Estimated by a model fitted to DFT

IrGe$_4$(10$\bar{1}$1) (P3$_1$21) grown on NaI(100) (Fm$\bar{3}$m) by surrogate r2SCAN+rVV10 (remark: this method failed a lab check: work of separation) => ideal work of separation (W$_{sep}$) 0.37 J/m²
PaAs(100) (Fm$\bar{3}$m) grown on BN(100) (F$\bar{4}$3m) by surrogate r2SCAN+rVV10 (remark: this method failed a lab check: work of separation) => ideal work of separation (W$_{sep}$) 2.34 J/m²